Compound & Theory & Remark & Result \\
\hline
junction between CaSn$_{0.25}$Ti$_{0.75}$O$_3$ and Ba$_{0.5}$Sr$_{0.5}$ZrO$_3$, (001) orientation, at the in-plane lattice constant of PbZrO$_3$ & an ML model of a dielectric-dependent hybrid + SOC & this method failed a lab check & conduction band offset of Ba$_{0.5}$Sr$_{0.5}$ZrO$_3$ with respect to CaSn$_{0.25}$Ti$_{0.75}$O$_3$ 1.44 eV \\
junction between CaSnO$_3$ and YScO$_3$, (001) orientation, at the in-plane lattice constant of Ba$_{0.5}$Sr$_{0.5}$Sn$_{0.25}$Ti$_{0.75}$O$_3$ & an ML model of a dielectric-dependent hybrid + SOC & this method failed a lab check & conduction band offset of YScO$_3$ with respect to CaSnO$_3$ 2.65 eV \\
junction between CaHfO$_3$ and La$_{0.5}$Bi$_{0.5}$ScO$_3$, (001) orientation, at the in-plane lattice constant of KNbO$_3$ & an ML model of a dielectric-dependent hybrid + SOC & this method failed a lab check & conduction band offset of La$_{0.5}$Bi$_{0.5}$ScO$_3$ with respect to CaHfO$_3$ -1.50 eV \\
BiAl0.75Sc0.25O3/AgTaO3 on Ba0.5Sr0.5TiO3(001) & an ML model of a dielectric-dependent hybrid + SOC & this method failed a lab check & conduction band offset of AgTaO$_3$ with respect to BiAl$_{0.75}$Sc$_{0.25}$O$_3$ 0.22 eV \\
junction between SrSn$_{0.5}$Ti$_{0.5}$O$_3$ and SrSnO$_3$, (001) orientation, at the in-plane lattice constant of NdInO$_3$ & an ML model of a dielectric-dependent hybrid + SOC & this method failed a lab check & conduction band offset of SrSnO$_3$ with respect to SrSn$_{0.5}$Ti$_{0.5}$O$_3$ -1.15 eV \\
junction between AgNbO$_3$ and PbZrO$_3$, (001) orientation, at the in-plane lattice constant of BaTiO$_3$ & an ML model of a dielectric-dependent hybrid + SOC & this method failed a lab check & conduction band offset of PbZrO$_3$ with respect to AgNbO$_3$ 1.02 eV \\
junction between Sr$_{0.5}$Ca$_{0.5}$SnO$_3$ and LaAl$_{0.75}$Y$_{0.25}$O$_3$, (001) orientation, at the in-plane lattice constant of NdGaO$_3$ & an ML model of a dielectric-dependent hybrid + SOC & this method failed a lab check & conduction band offset of LaAl$_{0.75}$Y$_{0.25}$O$_3$ with respect to Sr$_{0.5}$Ca$_{0.5}$SnO$_3$ 1.98 eV \\
PbZrO3/PbHfO3 on PbZrO3(001) & an ML model of a dielectric-dependent hybrid + SOC & this method failed a lab check & conduction band offset of PbHfO$_3$ with respect to PbZrO$_3$ -0.04 eV \\
β-Al1.5Ga0.5O3/β-Al1.25In0.25Ga0.5O3 on β-Ga2O3(001) & an ML model of a dielectric-dependent hybrid + SOC & this method failed a lab check & conduction band offset of β-Al$_{1.25}$In$_{0.25}$Ga$_{0.5}$O$_3$ with respect to β-Al$_{1.5}$Ga$_{0.5}$O$_3$ -0.60 eV \\
junction between KNbO$_3$ and PbZrO$_3$, (001) orientation, at the in-plane lattice constant of BiInO$_3$ & an ML model of a dielectric-dependent hybrid + SOC & this method failed a lab check & conduction band offset of PbZrO$_3$ with respect to KNbO$_3$ 1.26 eV \\
junction between β-Ga$_2$O$_3$ and β-Al$_{0.75}$In$_{0.5}$Ga$_{0.75}$O$_3$, (001) orientation, at the in-plane lattice constant of β-AlIn$_{0.25}$Ga$_{0.75}$O$_3$ & an ML model of a dielectric-dependent hybrid + SOC & this method failed a lab check & conduction band offset of β-Al$_{0.75}$In$_{0.5}$Ga$_{0.75}$O$_3$ with respect to β-Ga$_2$O$_3$ 0.03 eV \\
junction between β-(Al$_{0.75}$In$_{0.25}$)$_2$O$_3$ and β-(In$_{0.125}$Ga$_{0.875}$)$_2$O$_3$, (001) orientation, at the in-plane lattice constant of β-Al$_{1.25}$Ga$_{0.75}$O$_3$ & an ML model of a dielectric-dependent hybrid + SOC & this method failed a lab check & conduction band offset of β-In$_{0.25}$Ga$_{1.75}$O$_3$ with respect to β-Al$_{1.5}$In$_{0.5}$O$_3$ -0.98 eV \\
Ca0.5Pb0.5TiO3/NaNbO3 on SrTiO3(001) & an ML model of a dielectric-dependent hybrid + SOC & this method failed a lab check & conduction band offset of NaNbO$_3$ with respect to Ca$_{0.5}$Pb$_{0.5}$TiO$_3$ -0.32 eV \\
junction between LaSc$_{0.75}$Lu$_{0.25}$O$_3$ and LaAl$_{0.25}$Sc$_{0.75}$O$_3$, (001) orientation, at the in-plane lattice constant of BaSnO$_3$ & an ML model of a dielectric-dependent hybrid + SOC & this method failed a lab check & conduction band offset of LaAl$_{0.25}$Sc$_{0.75}$O$_3$ with respect to LaSc$_{0.75}$Lu$_{0.25}$O$_3$ -0.07 eV \\
junction between SrZrO$_3$ and Ba$_{0.5}$Pb$_{0.5}$HfO$_3$, (001) orientation, at the in-plane lattice constant of LaIn$_{0.25}$Bi$_{0.75}$O$_3$ & an ML model of a dielectric-dependent hybrid + SOC & this method failed a lab check & conduction band offset of Ba$_{0.5}$Pb$_{0.5}$HfO$_3$ with respect to SrZrO$_3$ -0.72 eV \\
Ba0.5Ca0.5HfO3/LaScO3 on PbSn0.75Ti0.25O3(001) & an ML model of a dielectric-dependent hybrid + SOC & this method failed a lab check & conduction band offset of LaScO$_3$ with respect to Ba$_{0.5}$Ca$_{0.5}$HfO$_3$ 0.67 eV \\
junction between BaZr$_{0.75}$Sn$_{0.25}$O$_3$ and PbSnO$_3$, (001) orientation, at the in-plane lattice constant of KNbO$_3$ & an ML model of a dielectric-dependent hybrid + SOC & this method failed a lab check & conduction band offset of PbSnO$_3$ with respect to BaZr$_{0.75}$Sn$_{0.25}$O$_3$ -1.81 eV \\
junction between β-Al$_{0.75}$In$_{0.25}$GaO$_3$ and β-(Al$_{0.75}$In$_{0.25}$)$_2$O$_3$, (010) orientation, at the in-plane lattice constant of β-In$_{0.25}$Ga$_{1.75}$O$_3$ & an ML model of a dielectric-dependent hybrid + SOC & this method failed a lab check & conduction band offset of β-Al$_{1.5}$In$_{0.5}$O$_3$ with respect to β-Al$_{0.75}$In$_{0.25}$GaO$_3$ 0.32 eV \\
junction between β-Al$_{0.5}$In$_{0.5}$GaO$_3$ and β-(In$_{0.125}$Ga$_{0.875}$)$_2$O$_3$, (010) orientation, at the in-plane lattice constant of β-AlIn$_{0.25}$Ga$_{0.75}$O$_3$ & an ML model of a dielectric-dependent hybrid + SOC & this method failed a lab check & conduction band offset of β-In$_{0.25}$Ga$_{1.75}$O$_3$ with respect to β-Al$_{0.5}$In$_{0.5}$GaO$_3$ -0.11 eV \\
junction between AgTaO$_3$ and PbSnO$_3$, (001) orientation, at the in-plane lattice constant of SrTiO$_3$ & an ML model of a dielectric-dependent hybrid + SOC & this method failed a lab check & conduction band offset of PbSnO$_3$ with respect to AgTaO$_3$ -0.13 eV \\
junction between β-(Al$_{0.75}$Ga$_{0.25}$)$_2$O$_3$ and β-Al$_{1.25}$In$_{0.25}$Ga$_{0.5}$O$_3$, (010) orientation, at the in-plane lattice constant of β-AlGaO$_3$ & an ML model of a dielectric-dependent hybrid + SOC & this method failed a lab check & conduction band offset of β-Al$_{1.25}$In$_{0.25}$Ga$_{0.5}$O$_3$ with respect to β-Al$_{1.5}$Ga$_{0.5}$O$_3$ -0.84 eV \\
CaZr0.5Sn0.5O3/Sr0.5Ca0.5Hf0.25Sn0.75O3 on La0.5Y0.5Ga0.25Sc0.75O3(001) & an ML model of a dielectric-dependent hybrid + SOC & this method failed a lab check & conduction band offset of Sr$_{0.5}$Ca$_{0.5}$Hf$_{0.25}$Sn$_{0.75}$O$_3$ with respect to CaZr$_{0.5}$Sn$_{0.5}$O$_3$ -1.20 eV \\
junction between β-(Al$_{0.25}$Ga$_{0.75}$)$_2$O$_3$ and β-Al$_{0.5}$In$_{0.25}$Ga$_{1.25}$O$_3$, ($\bar{2}$01) orientation, at the in-plane lattice constant of β-Al$_{0.25}$In$_{0.25}$Ga$_{1.5}$O$_3$ & an ML model of a dielectric-dependent hybrid + SOC & this method failed a lab check & conduction band offset of β-Al$_{0.5}$In$_{0.25}$Ga$_{1.25}$O$_3$ with respect to β-Al$_{0.5}$Ga$_{1.5}$O$_3$ -0.02 eV \\
BaZr0.75Ti0.25O3/BiInO3 on PbSnO3(001) & an ML model of a dielectric-dependent hybrid + SOC & this method failed a lab check & conduction band offset of BiInO$_3$ with respect to BaZr$_{0.75}$Ti$_{0.25}$O$_3$ 0.08 eV \\